amorphous Al60Pd23Si17 oxide
functional: an ML model of a learned potential
density ρ: 3.1 g/cc